MgCaO2 (Cm) by ML-DFT-r2SCAN → gap slope with pressure 45 meV/GPa
La2SnZrS6 (P2_1/c) by ML-DFT-r2SCAN → gap slope with pressure -67 meV/GPa
NiAs3O6 (R3) by ML-r2SCAN+U → gap slope with pressure -36 meV/GPa
C14H32Sb2O8Cr2 (P-1) by ML-r2SCAN+rVV10 → gap slope with pressure -37 meV/GPa
La3AlO6 (Cmc21) by ML-DFT-r2SCAN → gap slope with pressure 10 meV/GPa
HfMgIrAl (F-43m) by ML-DFT-r2SCAN → gap slope with pressure 15 meV/GPa
Ac3AlS6 (Cmc21) by ML-r2SCAN+rVV10 → gap slope with pressure -28 meV/GPa
Lu6ZnGe2S17 (P-3m1) by ML-DFT-r2SCAN → gap slope with pressure -55 meV/GPa